Approximate values: calculated results with some random noise added.

The approximate r2SCAN meta-GGA prediction for the transition level ε(0/-) measured from the VBM of a defect pair of Zn incorporated on the Ga sublattice and B incorporated on the Ga sublattice in wurtzite GaN (P6₃mc) is about 0.62 eV.
Question: For the interface between Pd₂B and AlGaN₂(101̄0) (remark: this method failed its lab check), what is the barrier height ΦBn in approximate r2SCAN with HSE06 band edges? Answer: 1.31 eV.
Approximate r2SCAN meta-GGA puts the metastable transition level ε(+/0) measured from the VBM for a defect pair of an interstitial H atom and O incorporated on the C sublattice in 4H-SiC (P6₃mc) at about 2.17 eV.
The approximate HSE06 hybrid DFT prediction for the E_rel (Ga site, In₀.₅Ga₀.₅P atomic layer 2, main interface site = 0) of B replacing Al, Ga or In at the interface of In₀.₅Al₀.₅P grown on (001) In₀.₅Ga₀.₅P (1.55 x 10^14 cm^-2) is about 0.0 eV.
According to approximate HSE06 hybrid DFT, the energy difference ΔE for Si-site substitution in the first Si atomic layer, measured from the main interface site for Sn substituting for Ge or Si at the Si₀.₅Ge₀.₅/Si(111) heterointerface (1.95 x 10^14 cm^-2) (remark: the alloy is an ordered stand-in) equals about 0.02 eV.
System: a defect pair of In incorporated on the Ga sublattice and Ge incorporated on the Ga sublattice in wurtzite GaN (P6₃mc); functional: approximate HSE06 hybrid DFT; binding energy of the complex (positive if bound) for neutral defects: -0.37 eV.
Approximate r2SCAN+rVV10 with HSE06 band edges predicts the conduction band offset ΔEc (positive if lower in SrTiO₃) for I-42d ZnCN2(110) on Pm-3m SrTiO3(110) to be 2.64 eV.
For F on O's site next to a vacancy of O in monoclinic HfO2 (P21/c), the transition level ε(+/0) measured from the VBM at the approximate HSE06 hybrid DFT level of theory is about 4.48 eV.
